Machine-learning estimates for real and hypothetical materials

* Y₂Au in contact with GaN(0001): ML-r²SCAN with HSE06 band edges (remark: this method failed a lab check) φBn 0.93 eV
* ScPd₂Ga in contact with Si(001), with segregated As: ML-r²SCAN with HSE06 band edges (remark: this method failed a lab check) φBn 0.26 eV